These calculated values have been blurred a little, so none is exact

crystal, case, functional, binding energy for La_Hf(-1) + H_i(+1) → La_Hf–H_i(0) [eV]
monoclinic HfO2, complex of a La_Hf substitution and a H interstitial, approximate HSE06, 0.44